Learned estimates of DFT results for known or invented materials (not first-principles results).

Formula & Symmetry & Method & ħω of the lowest plasmon [eV] \\
\hline
LaScTiPt2 & I-4m2 & ML-r²SCAN & 11.8 \\
HoSe$_2$ & P4/nmm, #129 & ML-r²SCAN & 11.3 \\
ScRu$_3$Al$_2$ & P-3m1, #164 & ML-r²SCAN & 19.1 \\
Ti$_3$Ni$_4$Rh$_2$ & P-3m1, #164 & ML-r²SCAN & 12.3 \\
BaCu$_4$In$_{12}$ & Im-3, #204 & ML-r2SCAN+rVV10 & 11.5 \\
Ca2YMg9 & Pm & ML-r²SCAN & 10.6 \\
Ca$_4$AgGa$_{12}$ & Im-3m, #229 & ML-r²SCAN & 13.2 \\
MnZn$_2$Np & Amm2, #38 & ML-r²SCAN & 13.5 \\
BaPd$_2$SnAs & P4/nmm, #129 & ML-r²SCAN & 11.9 \\
Cr$_4$SiSnC$_2$ & P-6m2, #187 & ML-r²SCAN & 16.4 \\
Ag$_2$CrSbTe$_4$ & P2/m, #10 & ML-r2SCAN+rVV10 & 16.2 \\
V8CuB8Ru3 & Immm & ML-r²SCAN & 20.8 \\
Y6GeSe2S3 & C2/m & ML-r2SCAN+rVV10 & 16.9 \\
La$_8$SnSe$_7$ & Fm-3m, #225 & ML-r2SCAN+rVV10 & 11.9 \\
Ba5Ge3C & P63/mcm & ML-r²SCAN & 9.6 \\
Sc$_6$Ga$_2$P$_3$PdAu$_3$ & Pmm2, #25 & ML-r2SCAN+rVV10 & 14.9 \\